Estimates, from a fitted model

For each compound: ML-estimated energy gap [eV]; ML-estimated shear modulus [gigapascals]; ML-estimated dielectric constant; ML-estimated volume per atom [Å³]
Ba1.812H2.618Br0.5Cl0.5: 3.20 18.5 10.0 22
CdMnGeS4: 2.78 19.4 9.7 23
CsGa0.02In0.98S2: 3.39 10.4 8.8 32
Li2Y2Ga2O7: 5.03 64 12.9 11.7
SiSeS: 2.61 8.4 5.8 26
Ag2HfF2(SeO3)2: 3.20 21.5 13.9 14.1
Cd2.75Hg0.25As2: 0.18 20.0 23.7 25
Sr0.3Ba0.7GeO3: 4.70 36.6 10.4 16.2
Rb2MoBr4O14: 3.36 12.3 9.1 16.6
Sb2P3S7: 2.24 9.8 13.0 25
Sm3H10IrC10O11: 3.36 16.7 6.9 11.1
VH6SN3: 2.75 10.7 6.2 10.2
Cs0.3K0.7MnSe3Sm: 1.84 15.7 11.3 29
GaP0.976Bi0.024: 2.13 53 11.6 21
Sc0.5Mn0.5N: 1.14 112 22.4 10.6
Ag4PbS4: 1.32 9.5 18.9 22
Cs2SI1.7Cl4.3: 2.25 6.3 7.4 34
BiSbTe2S: 0.28 19.4 119 30
K0.02Na0.98F: 10.91 29.6 5.1 12.6
MgZnSiSe4: 3.01 22.6 9.0 24
Bi0.26Dy0.74VO4: 2.90 44.2 18.3 13.7
TlBiB0.04P1.96Se6: 1.35 11.8 26.8 27
RbSrPS4: 3.89 12.0 8.8 27
AlAs0.94Sb0.06: 2.01 41.6 10.5 23